| crystal | space group | method | mean electron effective mass [electron masses] |
|---|---|---|---|
| Mn1 O4 Sn1 | C2/m | ML-r2SCAN+U | 1.41 |
| Be2 S3 Zn1 | P3m1 | ML-r2SCAN | 0.48 |
| Hf2 N4 Ti1 | P63/mmc | ML-r2SCAN | 0.53 |
| Co1 Cs2 F8 Mn1 | Pm | ML-r2SCAN+U | 16.8 |